# Predictions of a model fitted to DFT for possibly hypothetical materials

Compound; Symmetry; Functional; 550 nm reflectance [%]
Pd15SiIn4; P4/mmm; ML-r2SCAN; 64.8
Mg2RhGe2; P4/mbm; ML-r2SCAN; 47.7